# Predictions of a model fitted to DFT for materials that may not exist (not calculations)

Task: estimate the ML-DFT (r2SCAN) result for Ca2ScInCu2As2O2 (P4/mmm).
Answer: estimated band gap 0.00 eV

Task: estimate the ML-DFT (r2SCAN) result for the Na3Pt7B2(10-14) surface (R-3m, rhombohedral).
Answer: surface energy 1.32 J/m2

Task: estimate the ML-hybrid DFT (HSE06) result for a lanthanum vacancy in SrLaAgTe2S (Cmcm, orthorhombic) (remark: further charges may be stable).
Answer: transition level above valence band (+1/0) 0.54 eV

Task: estimate the ML-hybrid DFT (HSE06) result for an iridium dopant on an aluminum site in MgAl2SiAs4 (I-42m, tetragonal) (remark: further charges may be stable).
Answer: transition level above valence band (+1/0) 0.65 eV

Task: estimate the ML-DFT (r2SCAN) result for Hf4C2Bi (R-3m, rhombohedral).
Answer: bulk modulus 138 GPa

Task: estimate the ML-r2SCAN+rVV10 result for Li25CaBi9 (P1, triclinic).
Answer: mean electron effective mass 0.37 m_e

Task: estimate the ML-HSE06 on a learned potential's paths result for vacancy-mediated chlorine self-diffusion in C2H4CdCl2N4 (P21/c, monoclinic) (ion charge: -1, path: the easiest).
Answer: migration barrier 0.86 eV

Task: estimate the ML-hybrid DFT (HSE06) result for the (111) surface of cesium tetrachloroferrate(III) (Pnma, orthorhombic) (from the bulk band edges).
Answer: ionization energy 8.28 eV

Q: What does ML-DFT (r2SCAN) give for K2TeF6 (P-3m1, trigonal)?
A: The static dielectric constant is 11.0.

Q: What does ML-r2SCAN+rVV10 give for the Mg3Hg2Ir2S8(001) surface (P21, monoclinic)?
A: The ionization energy is 5.41 eV.

Q: What does ML-r2SCAN+rVV10 give for the CaAgTeF(110) surface (P4/nmm, tetragonal)?
A: The ionization energy is 4.24 eV.

Q: What does an ML model of a dielectric-dependent hybrid + spin-orbit coupling give for NaTa0.25Nb0.75O3/SrZr0.5Sn0.5O3 on SrSnO3(001) (remark: this method failed a lab check)?
A: The electron barrier from the first layer into the second is 2.83 eV.

Task: estimate the ML-DFT (r2SCAN) result for a neutral niobium vacancy in NbPtB3 (Cmcm, orthorhombic) (Nb-rich).
Answer: formation energy 1.94 eV

Task: estimate the ML-r2SCAN+rVV10 result for NiSi(001) deposited on CdAs2(100) (remark: this method failed a lab check).
Answer: work of separation 1.47 J/m²

Q: What does ML-hybrid DFT (HSE06) give for Au2Fe(BO3)2 (P-1, triclinic)?
A: The estimated band gap is 0.74 eV.

Task: estimate the ML-RPBE result for the (0001) surface of Mn3Ti3S8 (R-3m).
Answer: adsorption energy of H by RPBE 0.15 eV